Ba$_2$AuAs (space group #150); ML-r²SCAN+rVV10; conduction-band effective mass: 0.4 mₑ
Bi$_2$ZnO$_4$ (space group #12); ML-r2SCAN; conduction-band effective mass: 0.4 mₑ
K$_2$CuMgCl$_5$ (space group #36); ML-r²SCAN+rVV10; conduction-band effective mass: 0.5 mₑ
Pu$_2$Fe$_4$Ag$_2$F$_{21}$ (space group #8); ML-r²SCAN+U; conduction-band effective mass: 27 mₑ
Fr$_2$YbBr$_4$ (space group #139); ML-r²SCAN+rVV10; conduction-band effective mass: 0.4 mₑ
VPuRb3Se3S2 (space group P4_32_12); ML-r²SCAN+rVV10; conduction-band effective mass: 13 mₑ
Zn3NiTi2O9 (space group P3c1); ML-HSE06 with spin-orbit coupling where it matters, over all directions; conduction-band effective mass: 2.1 mₑ
KB$_2$H$_{18}$S$_2$I$_3$N$_4$ (space group #11); ML-r²SCAN+rVV10; conduction-band effective mass: 0.8 mₑ
Rb$_2$SrCeS$_4$ (space group #10); ML-r²SCAN+rVV10; conduction-band effective mass: 29 mₑ
Ba$_4$Sn$_3$O$_{10}$ (space group #139); ML-r2SCAN; conduction-band effective mass: 0.3 mₑ
SrFeTaO$_5$ (space group #63); ML-r²SCAN+U; conduction-band effective mass: 4 mₑ
Ce$_2$Si$_3$Ag$_6$H$_2$Pb$_3$S$_{14}$ (space group #2); ML-HSE06+SOC; conduction-band effective mass: 4 mₑ
H$_{22}$C$_{16}$Br$_2$N$_4$O$_3$ (space group #12); ML-r²SCAN+rVV10; conduction-band effective mass: 7 mₑ
K3Na2Be5P5 (space group Cc); ML-r2SCAN; conduction-band effective mass: 1.0 mₑ
Bi$_2$CrSbS$_6$ (space group #2); ML-r2SCAN; conduction-band effective mass: 0.7 mₑ
Ba$_9$Mn$_{10}$Ni$_6$W$_5$O$_{45}$ (space group #1); ML-r²SCAN+U; conduction-band effective mass: 7 mₑ
InAl$_2$F$_9$ (space group #165); ML-r2SCAN; conduction-band effective mass: 0.6 mₑ
La$_3$AuS$_6$ (space group #2); ML-r²SCAN+rVV10; conduction-band effective mass: 1.2 mₑ
Na3La3ZrSe8 (space group P41); ML-r²SCAN+rVV10; conduction-band effective mass: 0.9 mₑ
InGeTe$_3$ (space group #162); ML-r²SCAN+rVV10; conduction-band effective mass: 0.3 mₑ
K$_3$Tl$_3$SnBr$_8$ (space group #166); ML-r²SCAN+rVV10; conduction-band effective mass: 0.6 mₑ
K$_3$PbCd$_2$F$_9$ (space group #164); ML-r2SCAN; conduction-band effective mass: 0.7 mₑ
CsTl$_2$SeF (space group #11); ML-r²SCAN+rVV10; conduction-band effective mass: 0.3 mₑ
TiInCu$_3$O$_8$ (space group #2); ML-r²SCAN+U; conduction-band effective mass: 2.4 mₑ
MoHO$_2$F (space group #2); ML-r²SCAN+rVV10; conduction-band effective mass: 2.0 mₑ
Mg$_3$V$_4$CrPdO$_{13}$ (space group #119); ML-r²SCAN+U; conduction-band effective mass: 5 mₑ
Pb$_3$As$_2$S$_8$ (space group #198); ML-r²SCAN+rVV10; conduction-band effective mass: 1.9 mₑ
As$_5$Te$_7$I (space group #8); ML-r²SCAN+rVV10; conduction-band effective mass: 0.23 mₑ
Co$_2$I$_3$Br (space group #12); ML-r²SCAN+rVV10; conduction-band effective mass: 8 mₑ
Cs2NaMgV2Cl12 (space group P-1); ML-r²SCAN+U+rVV10; conduction-band effective mass: 10 mₑ
GdSrSbO (space group #129); ML-r2SCAN; conduction-band effective mass: 0.6 mₑ
Na$_2$Ti$_6$FeSiPO$_{17}$ (space group #11); ML-r²SCAN+U; conduction-band effective mass: 10 mₑ